Surrogate-model predictions for real and hypothetical materials (not simulated directly):

Compound & Space group & Theory & Estimated band gap [eV] \\
\hline
Ca$_2$Li$_2$Ge$_2$O$_7$ & P6$_1$22 & ML-DFT-HSE06 & 5.51 \\